Rough figures, taken from calculations and perturbed at random.

When diffusion of Ga-site Ca via Ga vacancies in β-gallium(III) oxide (4- charge state) (remark: The guest and the vacancy have formal charges of one sign, so they may repel, and be kept together only by the definition; In r2SCAN a form with the empty site further from the guest, or the host further rearranged, lies up to 0.5 eV below the lowest compact form; The r2SCAN search in 90 sites also met a path whose top is at only about 1.8 eV) is treated with approximate DFT-r2SCAN, the migration energy along [0 1 0] is 2.38 eV.
Next is Ca0.5Pb0.5Zr0.25Hf0.75O3/SrZrO3 on SrZrO3(001) (remark: this method failed a lab check: barrier for electrons), where approximate dielectric-dependent hybrid + spin-orbit coupling puts the CBM of SrZrO$_{3}$ relative to Ca$_{0.5}$Pb$_{0.5}$Zr$_{0.25}$Hf$_{0.75}$O$_{3}$ at 0.23 eV.
Within the approximate DFT-HSE06 approximation, the migration energy along [0 0 1] for migration of the In interstitial in orthorhombic disilicon dinitride oxide (1+ charge state) takes the value 1.03 eV.
In this work, the CBM of WSeS relative to ZrSSe for a WSeS/ZrSSe van der Waals heterostructure at the approximate r2SCAN+rVV10 with HSE06 band edges level is about 0.5 eV.
Our approximate DFT-r2SCAN estimate of the association energy for (B$_{\mathrm{Ge}}$-Sb$_{\mathrm{Si}}$)$^{0}$ formed from B$_{\mathrm{Ge}}^{-}$ + Sb$_{\mathrm{Si}}^{+}$ (> 0 is attractive) for a B–Sb defect pair (B$_{\mathrm{Ge}}$–Sb$_{\mathrm{Si}}$) in zinc blende Si$_{0.5}$Ge$_{0.5}$ (atomically ordered alloy) is 0.64 eV.
In this work, the energy on the Ga site in the eighth atomic layer of In$_{0.5}$Ga$_{0.5}$P relative to the main interface site for B in place of Al, Ga or In at the interface of In0.5Al0.5P on In0.5Ga0.5P(001) (1.55×10¹⁴ per cm²) at the approximate DFT-r2SCAN level is about 0.06 eV.
For the HfSiS/1L-α-In$_{2}$Se$_{3}$ (tetrahedral In down) contact, the ideal work of separation (unrelaxed) at the approximate r2SCAN+rVV10 level of theory is about 0.0 J m-2.
Note that the approximate HSE06 + spin-orbit coupling VBM of GaAs$_{0.375}$P$_{0.25}$Sb$_{0.375}$ relative to Ge for the GaAs$_{0.375}$P$_{0.25}$Sb$_{0.375}$/Ge interface, (110) orientation, at the in-plane lattice constant of Ge is about -0.10 eV.
The entry for a Sc–Y defect pair (Sc$_{\mathrm{Hf}}$–Y$_{\mathrm{Zr}}$) in ordered Hf$_{0.5}$Zr$_{0.5}$O$_{2}$ (Pc, atomically ordered alloy) records the approximate DFT-HSE06 association energy for neutral pair from neutral constituents (> 0 is attractive) as 0.9 eV.
Approximate DFT-HSE06 puts the association energy for E$_{F}$ = E$_{v}$ + E$_{g}$/2 (> 0 is attractive) for a F–P defect pair (F$_{\mathrm{O}}$–P$_{\mathrm{Si}}$) in hafnium silicate (I4$_{1}$/amd) at about -1.4 eV.
For Bi_Ge or Bi_Si at the Si$_{0.75}$Ge$_{0.25}$/Si(001) interface (incorporated dose: 1.69x10^14 at/cm2) (remark: the alloy is an ordered stand-in), the relative energy (Si site in bulk-like Si$_{0.75}$Ge$_{0.25}$ vs. main interface site) at the approximate DFT-r2SCAN level of theory is 0.1 eV.
For a N-vacancy complex (N$_{\mathrm{Si}}$–V$_{\mathrm{Si}}$) in diamond cubic silicon (Fd-3m), the lowest energy found relative to the nearest-neighbour configuration for defects 4.52 Å apart in charge state +1 at the approximate DFT-r2SCAN level of theory is about 1.5 eV.
The table lists the approximate DFT-r2SCAN migration energy along [0 0 1] for migration of the Si interstitial in polar orthorhombic hafnia (neutral charge state) as 1.75 eV.
With approximate DFT-r2SCAN, the association energy for (N$_{\mathrm{O}}$-Si$_{\mathrm{Al}}$)$^{+}$ formed from N$_{\mathrm{O}}^{0}$ + Si$_{\mathrm{Al}}^{+}$ (> 0 is attractive) for a N–Si defect pair (N$_{\mathrm{O}}$–Si$_{\mathrm{Al}}$) in theta-aluminum oxide (C2/m) is 0.55 eV.
